{"formula": "GaN–a-Ti0.8Si0.2O1.45N0.36 interface", "xc": "ML-r2SCAN with hybrid band edges", "remark": "a learned potential made the glass; this method failed a lab check", "conduction band offset (CBO, the insulator minus the semiconductor) [eV]": 0.6}
{"formula": "film of CuCl(110) on MgSc2S4(100)", "xc": "ML-r2SCAN+rVV10", "remark": "this method failed a lab check", "work of separation [J/m²]": 0.8}
{"formula": "film of AlSb(110) on PbCoS3(100) (P4mm)", "xc": "ML-r2SCAN+rVV10", "remark": "this method failed a lab check", "work of separation [J/m²]": 1.1}
{"formula": "amorphous Si–Ti–Hf–O (26.3 at.% Si, 5 at.% Ti, 2 at.% Hf and 66.7 at.% O)", "xc": "ML-r²SCAN", "remark": "a learned potential made the glass", "dielectric constant κ (static)": 5.2}
{"formula": "Li5TiSb3", "sg": "C2/c", "xc": "ML-GW (G0W0@r2SCAN)", "estimated energy band gap [eV]": 0.8}
{"formula": "NiAl(110)/monolayer GaSe contact", "xc": "ML-r2SCAN+rVV10", "unrelaxed W_sep [J/m²]": 0.3}
{"formula": "amorphous MgSbTe (atomic ratio Mg:Sb:Te = 4:26:70)", "xc": "ML-r2SCAN+rVV10", "remark": "a learned potential made the glass", "material density [g/cc]": 5.8}
{"formula": "CoCr3Sb", "sg": "P-3m1, trigonal", "xc": "ML-r²SCAN", "estimated energy band gap [eV]": 0.0}
{"formula": "KTa0.5Nb0.5O3/YSc0.5Lu0.5O3 heterostructure, strained to GdScO3 (001)", "xc": "an ML model of a dielectric-dependent hybrid with spin–orbit coupling", "remark": "this method failed a lab check", "valence band lineup (first layer measured from the second layer) [eV]": -0.3}
{"formula": "MoNb4Rh5", "sg": "Pmmm, orthorhombic", "xc": "ML-r²SCAN", "modulus of rigidity [GPa]": 93}
{"formula": "a-Al2O3–Mg3Y interface", "xc": "ML-r²SCAN", "remark": "a learned potential made the glass; this method failed a lab check", "eWF [eV]": 3.4}
{"formula": "In0.0625Al0.9375As/Zn0.6875Cd0.3125S heterostructure, strained to ZnSe (001)", "xc": "ML-HSE06 with spin–orbit coupling", "remark": "this method failed a lab check", "valence band lineup (first layer measured from the second layer) [eV]": 1.1}
{"formula": "HfV2O7", "sg": "Pa-3", "case": "Si on V's site", "xc": "ML-HSE06", "remark": "further charges may be stable", "(-1/0) thermodynamic transition level above the valence band edge [eV]": 0.9}
{"formula": "CaY on amorphous HfO2 with 2 O/nm² between them", "xc": "ML-r²SCAN", "remark": "a learned potential made the glass", "rigid work of separation [J/m²]": 3.6}
{"formula": "AgC4La2LiO12", "sg": "P-1, triclinic", "xc": "ML-HSE06", "ε(0)": 10}
{"formula": "Al2B6LuMo4Pt5", "sg": "R3m, rhombohedral", "xc": "ML-r²SCAN", "E_f [eV per atom]": -0.6}
{"formula": "PdZn2", "sg": "Fm-3m, cubic", "xc": "ML-revTPSS", "E_f [eV per atom]": -0.4}
{"formula": "YIr contact to InAlAs2(001)", "xc": "ML-r²SCAN", "interfacial energy γ [J/m²]": -0.3}
{"formula": "amorphous Hf–Si–Al–O (25.4 at.% Hf, 5.1 at.% Si, 3.4 at.% Al and 66.1 at.% O)", "xc": "ML-r2SCAN+rVV10", "remark": "a learned potential made the glass", "E [GPa]": 136}
{"formula": "Ca0.5Pb0.5HfO3/SrZrO3 on KTa0.25Nb0.75O3(001)", "xc": "an ML model of a dielectric-dependent hybrid with spin–orbit coupling", "remark": "this method failed a lab check", "valence band lineup (first layer measured from the second layer) [eV]": 1.5}
{"formula": "bcc W(110)/AgAlSe2(101)", "xc": "ML-r2SCAN+rVV10 with HSE06 band edges", "remark": "this method failed a lab check", "barrier height Φ_Bn [eV]": 0.8}
{"formula": "HfSb2Sr (11-23) surface", "sg": "R-3m, rhombohedral", "xc": "ML-r2SCAN+rVV10", "surface energy σ [J/m²]": 0.8}
{"formula": "Ge2LiSe6Tl", "sg": "Cc, monoclinic", "xc": "ML-HSEsol", "clamped-ion dielectric permittivity ε(∞)": 6.4}
{"formula": "Hg3SnZn4 (011) surface", "sg": "C2221, orthorhombic", "xc": "ML-r²SCAN", "surface energy σ [J/m²]": 0.4}
{"formula": "MgO11P4", "sg": "P21/c, monoclinic", "xc": "ML-r²SCAN", "E_f [eV per atom]": -2.4}
{"formula": "KLiSe2Zn", "sg": "I-4m2, tetragonal", "case": "lithium on the potassium site (LiK), defect formation energy minimized over growth conditions", "xc": "ML-r2SCAN+rVV10 with HSE06 band edges", "remark": "further charges may be stable", "formation energy for E_F in the middle of the band gap [eV]": 0.6}
{"formula": "Ag5Ca2S6Y (31-1) surface", "sg": "C2/m, monoclinic", "xc": "ML-r²SCAN", "IP [eV]": 5.1}
{"formula": "amorphous Si–Sc–Ti–O (25.8 at.% Si, 6.2 at.% Sc, 2.4 at.% Ti and 65.6 at.% O)", "xc": "ML-HSE06", "remark": "a learned potential made the glass", "estimated electronic band gap taking tail states into account [eV]": 5.0}
{"formula": "C2MgO6Sn", "sg": "P-1, triclinic", "case": "300 K", "xc": "ML-r²SCAN", "monoisotopic lattice thermal conductivity [W/(m K)]": 2.4}
{"formula": "AlGaSn2V4 (0001) surface", "sg": "P3m1, trigonal", "xc": "ML-r²SCAN", "vacuum work function [eV]": 4.7}
{"formula": "Al0.0625Ga0.9375As0.5Sb0.5/GaAs0.875Sb0.125 heterostructure, strained to Ge (110)", "xc": "ML-HSE06 with spin–orbit coupling", "remark": "this method failed a lab check", "conduction band lineup (second layer measured from the first layer) [eV]": -0.1}
{"formula": "amorphous Si–La–Mg–Hf–O (15.5 at.% Si, 9.8 at.% La, 8.7 at.% Mg, 3.8 at.% Hf and 62.1 at.% O)", "xc": "ML-r2SCAN with HSE06's shift", "remark": "a learned potential made the glass; this method failed a lab check", "estimated Tauc gap energy E_T [eV]": 6.3}